Properties predicted by machine learning for real and hypothetical materials (not simulated directly):

VSi-terminated V3Si (001)/Ni (001) interface by ML-r2SCAN+rVV10 (remark: this method failed a lab check) -> work of separation 4.93 J/m²
Sb(0001) on PtSi(011) (MnP structure) by ML-r2SCAN+rVV10 (remark: this method failed a lab check) -> work of separation 0.92 J/m²
Pb(111) on Ta3N5(011) (pseudobrookite structure) by ML-r2SCAN+rVV10 (remark: this method failed a lab check) -> work of separation 0.63 J/m²
Ti2N (110)/Ru (0001) interface by ML-r2SCAN+rVV10 (remark: this method failed a lab check) -> work of separation 4.14 J/m²
Y2O3 (110)/NiAl (110) interface by ML-r2SCAN+rVV10 (remark: this method failed a lab check) -> work of separation 1.32 J/m²
PdCoO2 (01−12)/Cu (111) interface by ML-r2SCAN+rVV10 (remark: this method failed a lab check) -> work of separation 2.11 J/m²
W2C (101)/W (110) interface by ML-r2SCAN+rVV10 (remark: this method failed a lab check) -> work of separation 5.05 J/m²
V-terminated V2AlC (0001)/Zr (0001) interface by ML-r2SCAN+rVV10 (remark: this method failed a lab check) -> work of separation 4.33 J/m²